Estimates, from a fitted model

For each compound: ML-estimated band gap [eV]; ML-estimated thermal conductivity [W/(m K)]; ML-estimated bulk modulus [gigapascals]; ML-estimated Debye temperature [K]; ML-estimated mean atomic volume [Å³]
Rb2RuCl6 = 1.7, 0.8, 14.6, 155, 27.0
Li$_3$As$_{0.25}$Sb$_{0.75}$ = 1.5, 2.8, 28.4, 384, 17.83
RbScSe$_2$ = 2.4, 2.0, 43.8, 251, 27.2
ZnTe$_{0.04}$Se$_{0.96}$ = 2.6, 9, 63, 275, 22.9
Bi$_2$O$_5$Ti = 3.1, 1.6, 58, 303, 14.52
Ta$_2$Bi$_2$PbO$_9$ = 3.2, 1.3, 105, 335, 13.85
KAlCuTe$_3$ = 1.1, 2.4, 23.6, 171, 30.2
Ba$_6$Ga$_2$GeS$_{11}$ = 3.0, 0.9, 43.6, 244, 26.5
Ag$_4$PbSe$_3$ = 0.61, 0.26, 48.3, 146, 23.0
InBi0.9Sb0.1Se3 = 0.9, 0.54, 38.0, 172, 27.0
AgSbP$_2$S$_6$ = 2.0, 1.0, 25.8, 218, 22.0
Cs$_2$In$_3$RbTe$_6$ = 1.9, 0.56, 14.2, 119, 41.1
trigonal Sr$_{0.1}$Yb$_{0.9}$Mn$_2$Sb$_2$ (space group P-3m1, #164) = 0.38, 2.8, 41.8, 214, 26.5
GdNiVMg$_7$O$_{12}$ = 3.2, 3.4, 153, 628, 10.55
Zn$_{0.4}$Mn$_{0.6}$Ga$_2$Se$_4$ = 2.4, 1.9, 46.5, 237, 24.5
NaMgN = 2.2, 6.6, 75, 591, 13.60
Ca$_9$Au$_2$C$_4$F$_8$ = 1.6, 2.2, 64, 353, 16.47
ZnHg3S1.6O0.4Cl4 = 2.6, 0.41, 27.3, 141, 25.5
Cu$_3$PO$_3$Se = 2.1, 1.3, 78, 303, 13.33
CoNi$_2$Mg$_2$S$_2$ = 0.51, 2.8, 95, 399, 14.59
Be$_{0.99}$Bi$_{0.01}$O = 7.8, 150, 216, 1156, 7.13
KBiW$_3$O$_8$ = 1.4, 3.0, 128, 329, 13.69
hexagonal Sc(ClO$_3$)$_3$ (space group P6$_3$, #173) = 6.5, 2.3, 22.6, 286, 14.74
Nb3S7F9 = 2.3, 1.9, 20.6, 244, 17.68